# Machine-learning estimates for known or invented materials (not first-principles results)

Crystal  Space group  System  Functional  Result
spinel MgSc<sub>2</sub>S<sub>4</sub>(100) on monoclinic Al<sub>2</sub>O<sub>3</sub>(100)  -  -  ML-r2SCAN+rVV10  interface dipole 0.44 eV
LuAlCO  No. 12  -  ML-hybrid DFT (HSE06)  electronic polarizability volume 7.7 Å³ per formula unit
Bi3Mn3O11  Pn-3  neutral O vacancy  ML-DFT (r2SCAN)  net magnetic moment of the vacancy supercell relative to the pristine supercell 1.955 Bohr magnetons
Cu<sub>3</sub>In<sub>2</sub>GaTe<sub>6</sub>  No. 5  -  ML-DFT (r2SCAN)  second-order elastic constant C<sub>13</sub> 36 GPa